| formula | symmetry | case | functional | remark | result |
|---|---|---|---|---|---|
| Ca6Gd6Al20Si3Ag4 | Cm, monoclinic | - | ML-r²SCAN | - | G-modulus 51 GPa |
| Ge3Te2Se | P3m1, trigonal | F(Se) | ML-r2SCAN+rVV10 with HSE06 band edges | further charges may be stable | (+/0) CTL above the VBM 0.57 eV |
| TaSi4N7 | F-43m | - | ML-r²SCAN | - | bulk modulus B 244 GPa |
| YAsSe3 (1 0 3) surface | Pnma, orthorhombic | - | ML-r²SCAN | - | surface energy γ 0.26 J/m² |
| CsRb(Zn3)2 | I422 | - | ML-HSE06 | - | estimated energy gap 0.00 eV |
| amorphous Si55Ca36La9 oxide | - | - | ML-r²SCAN | a learned potential made the glass | estimated band gap (tail states included) 4.43 eV |
| Hf2V2O7 | Fd-3m | - | ML-HSE06 | - | high-frequency dielectric constant 5.06 |
| Cd2ZnTe2Se | Cmc21 | Bi on Cd's site | ML-DD-RSH-CAM | further charges may be stable | (+/0) CTL above the VBM 1.75 eV |